Estimates for ideal, clean interfaces

When face-centered cubic Ac(100) on a cubic TiIr3(110) substrate is calculated with surrogate r2SCAN+rVV10, the work of separation is 3.73 J/m².
We ran surrogate r2SCAN+rVV10 on hexagonal Zr5Si3(0001) on a cubic MgAg(111) substrate and found that its work of separation is 3.01 J/m².
When F-43m NdPdBi(100) on Fm-3m GeTe(100) is calculated with surrogate r2SCAN+rVV10, the work of separation is 1.09 J/m².
We ran surrogate r2SCAN+rVV10 on hexagonal Ti(10-11) on an orthorhombic MoP2(010) substrate and found that its work of separation is 4.69 J/m².